Crystal & Space group & Functional & Bulk modulus [GPa] \\
\hline
RbMnP2S7 & C2 & ML-r2SCAN+rVV10 & 21.1 \\
La$_4$SnTe$_3$ & P2/c & ML-r²SCAN & 54 \\